Crystal & Method & Remark & ΔVt [V] \\
\hline
amorphous SiO2/HfO2 interface modified by an oxide layer of 75 at.% U and 25 at.% Ga on a cation basis & ML-r²SCAN & a learned potential made the glass; this method failed a lab check; the HfO2 is largely crystalline & -0.130 \\
amorphous SiO2/HfO2 with an oxide layer of 75% Dy and 25% Gd & ML-r²SCAN & a learned potential made the glass; this method failed a lab check; the HfO2 is largely crystalline & -0.401 \\
stack with Po oxide between amorphous SiO2 and amorphous HfO2 at a coverage of 10.9×10¹⁴ cations/cm² & ML-r²SCAN & a learned potential made the glass; this method failed a lab check; the HfO2 is largely crystalline & -0.844 \\
amorphous SiO2/HfO2 with an oxide layer of 50% Na and 50% Po & ML-r²SCAN & a learned potential made the glass; this method failed a lab check; the HfO2 is largely crystalline & -1.265 \\
amorphous SiO2/HfO2 interface modified by an oxide layer of 50 at.% C and 50 at.% V on a cation basis & ML-r²SCAN & a learned potential made the glass; this method failed a lab check; the HfO2 is largely crystalline & -0.357 \\
stack with Be oxide between amorphous SiO2 and amorphous HfO2 at a coverage of 3.6×10¹⁴ cations/cm² & ML-r²SCAN & a learned potential made the glass; this method failed a lab check; the HfO2 is largely crystalline & 0.054 \\
amorphous SiO2/HfO2 interface modified by an oxide layer of 75 at.% Nb and 25 at.% In on a cation basis & ML-r²SCAN & a learned potential made the glass; this method failed a lab check; the HfO2 is largely crystalline & -0.177 \\
amorphous SiO2/HfO2 with an oxide layer of 75% B and 25% Pr & ML-r²SCAN & a learned potential made the glass; this method failed a lab check; the HfO2 is largely crystalline & -0.330 \\
amorphous SiO2/HfO2 with an oxide layer of 50% In and 50% Ba & ML-r²SCAN & a learned potential made the glass; this method failed a lab check; the HfO2 is largely crystalline & -0.910 \\
amorphous SiO2/HfO2 interface modified by an oxide layer of 75 at.% Rb and 25 at.% Dy on a cation basis & ML-r²SCAN & a learned potential made the glass; this method failed a lab check; the HfO2 is largely crystalline & -1.717 \\
amorphous SiO2/HfO2 with an oxide layer of 75% Sn and 25% Tm & ML-r²SCAN & a learned potential made the glass; this method failed a lab check; the HfO2 is largely crystalline & -0.065 \\
amorphous SiO2/HfO2 with an oxide layer of 75% B and 25% Nd & ML-r²SCAN & a learned potential made the glass; this method failed a lab check; the HfO2 is largely crystalline & -0.312 \\
amorphous SiO2/HfO2 interface modified by an oxide layer of 75 at.% Ga and 25 at.% Ca on a cation basis & ML-r²SCAN & a learned potential made the glass; this method failed a lab check; the HfO2 is largely crystalline & -0.215 \\
stack with Ga oxide between amorphous SiO2 and amorphous HfO2 at a coverage of 10.9×10¹⁴ cations/cm² & ML-r²SCAN & a learned potential made the glass; this method failed a lab check; the HfO2 is largely crystalline & 0.134 \\
amorphous SiO2/HfO2 interface modified by an oxide layer of 50 at.% Dy and 50 at.% Tl on a cation basis & ML-r²SCAN & a learned potential made the glass; this method failed a lab check; the HfO2 is largely crystalline & -0.795 \\
amorphous SiO2/HfO2 interface modified by an oxide layer of 50 at.% Ca and 50 at.% Pr on a cation basis & ML-r²SCAN & a learned potential made the glass; this method failed a lab check; the HfO2 is largely crystalline & -0.777 \\